Surrogate-model predictions

formula, functional, remark, W_sep [J/m²]
trigonal GaPO4(10-10)/tetragonal LaCuOSe(100) interface, ML-r²SCAN+rVV10, -, 0.7
body-centered cubic Ta(110)/orthorhombic SrCaSi(001) interface, ML-r²SCAN+rVV10, this method failed a lab check: work of separation, 2
P42/mnm IrO2(101) on Pm-3m TiIr3(100), ML-r²SCAN+rVV10, -, 4.7
Pm-3n Mo3Ga(100) on R-3c Al2O3(01-12), ML-r²SCAN+rVV10, this method failed a lab check: work of separation, 2
orthorhombic In4Te3(010)/cubic ScPdSb(100) interface, ML-r²SCAN+rVV10, -, 0.7
cubic CoSi2(111)/cubic Si(100) interface, ML-r²SCAN+rVV10, this method failed a lab check: work of separation, 2.3
Pm-3m SrTiO3(100) on Fm-3m SrSe(100), ML-r²SCAN+rVV10, -, 0.7
orthorhombic NiSi(001)/orthorhombic SrCO3(101) interface, ML-r²SCAN+rVV10, this method failed a lab check: work of separation, 0.8
α-Ga(100)/trigonal BeF2(10-10) interface, ML-r²SCAN+rVV10, this method failed a lab check: work of separation, 0.4
β-Co(111)/tetragonal CuInSe2(101) interface, ML-r²SCAN+rVV10, this method failed a lab check: work of separation, 1.8
tetragonal WSi2(001)/cubic V3Si(100) interface, ML-r²SCAN+rVV10, -, 4.6
I4/m Hf5Te4(110) on Pna21 CdP2(100), ML-r²SCAN+rVV10, this method failed a lab check: work of separation, 0.8
cubic LaPt2(110)/cubic SrTiO3(110) interface, ML-r²SCAN+rVV10, this method failed a lab check: work of separation, 1.6
Im-3m Ta(111) on Fm-3m Rb2PtCl6(111), ML-r²SCAN+rVV10, this method failed a lab check: work of separation, 1.8
cubic IrP3(100)/NaCl-type NdN(100) interface, ML-r²SCAN+rVV10, -, 1.7
face-centered cubic Pb(111)/trigonal SrZn2P2(0001) interface, ML-r²SCAN+rVV10, this method failed a lab check: work of separation, 0.7